# Approximate values from a learned model for known or invented materials (not first-principles results)

We ran ML-r2SCAN+rVV10 on InGaNbSe₅ in #1 and found that its formation enthalpy is -0.72 eV atom⁻¹.